## BeTe (P4_2/mnm), (100) surface plane, from the bulk band edges
ML-HSE06 results
VBM depth below vacuum: 5.74 eV

## Cr8Y4SrBa3O24 (I-4m2)
ML-r²SCAN+U results
estimated band gap Eg: 0.00 eV

## IrBa2H5 (I4mm), (100) surface plane
ML-r²SCAN results
surface energy γ: 0.53 J/m2

## CdMg6SiTe4N14 (I-42d), neutral Si-site vacancy, Si-rich
ML-r²SCAN results
E_f: 8.49 eV